Surrogate-model predictions for known or invented materials:

Calculations on glassy As–Sb–Se–S (16 at.% As, 6 at.% Sb, 29 at.% Se and 49 at.% S) with ML-r²SCAN+D3 (remark: a learned potential made the glass) yield an energy of formation per atom of 0.00 eV per atom.